Machine-learning estimates (not simulated directly):

ML-r2SCAN on a learned potential's paths run on SrTiO3 [Pm-3m], O migration by the vacancy mechanism, charge: -2, path: the easiest finished: activation barrier for hopping = 0.55 eV
ML-r2SCAN run on GdBiO3 [P63cm] finished: CBM effective mass = 0.74 m_0
ML-HSE06 + SOC run on In0.375Ga0.625As0.8125Sb0.1875/In0.125Al0.875P0.75Sb0.25 on Ge(110) (remark: this method failed a lab check) finished: valence-band edge of the first layer above that of the second layer = 0.77 eV
ML-r2SCAN with HSE06 band edges run on Ag1 Al1 O2 [R-3m], Be on the Al site (Be_Al) (remark: further charges may be stable) finished: (-/0) CTL above the VBM = 0.43 eV
ML-r2SCAN+rVV10 run on amorphous Hf55Al23B22 oxide (remark: a learned potential made the glass) finished: ρ = 6.95 g/cc
ML-HSE06 run on La2 O2 Se1 [P-3m1], vanadium on the La site (remark: further charges may be stable) finished: (0/+) CTL above the VBM = 1.43 eV
ML-r2SCAN+rVV10 with HSE06 band edges run on BaMoO3 (100)/AlP (110) stack (remark: this method failed a lab check) finished: barrier height ΦBn = 0.82 eV
ML-r2SCAN run on 3C-Ag, Mn in dilute solid solution finished: solution energy relative to the elemental solute = 0.21 eV